Surrogate-model predictions

ML-estimated r2SCAN+rVV10 run on C2/c ZrMo2O8(20-1) on P-6m2 GaSe(0001) finished: interfacial work of separation = 0.25 J/m²
ML-estimated r2SCAN+rVV10 run on C2/m Ni3Sn4(001) on F-43m AgI(100) (remark: this method failed a lab check: work of separation) finished: interfacial work of separation = 0.66 J/m²